# Values estimated by a neural network for known or invented materials (not first-principles results)

Calculations on Sc as a dilute alloying solute in Cu with ML-DFT-r2SCAN yield a ΔH_sol (elemental solute reference) of 0.03 eV.
With ML-r2SCAN+U+rVV10, we obtain for BaCa2Br6 (#162) an estimated Eg of 5.23 eV.
Calculations on amorphous FeZrNbP (atomic ratio Fe:Zr:Nb:P = 72:8:6:14) with ML-DFT-r2SCAN (remark: a learned potential made the glass) yield a density of 7.27 g/cm³.
With ML-r2SCAN+rVV10, we obtain for amorphous Hf–Si–Bi–O (14.8 at.% Hf, 13.1 at.% Si, 6.5 at.% Bi and 65.6 at.% O) (remark: a learned potential made the glass) a density of 6.53 g/cm³.
With ML-r2SCAN+rVV10 with HSE06 band edges, we obtain for Pm-3m SrHg(110) on P21/c LaVO4(010) (remark: this method failed a lab check) an n-type Schottky barrier of 0.52 eV.
Calculations on amorphous SiO2/HfO2 with an oxide layer of 50% In and 50% Ce, at 10.9×10¹⁴ cations/cm² with ML-DFT-r2SCAN (remark: a learned potential made the glass; this method failed a lab check; the HfO2 is largely crystalline) yield a shift in threshold voltage of -0.342 V.
Calculations on monolayer HfS2 on Ni(100) with ML-r2SCAN+rVV10 with HSE06 band edges (remark: this method failed a lab check) yield an n-type Schottky barrier of 0.43 eV.
With ML-r2SCAN+rVV10 with HSE06 band edges, we obtain for the 1L hafnium disulfide/ruthenium aluminide (110) interface (remark: this method failed a lab check) an n-type Schottky barrier of 0.46 eV.